Compound & Symmetry & Method & Hole mass [m_e] \\
\hline
In$_{12}$Tl$_{2}$Sc$_{4}$S$_{25}$ & I2$_{1}$2$_{1}$2$_{1}$, no. 24 & ML-r2SCAN & 2.80 \\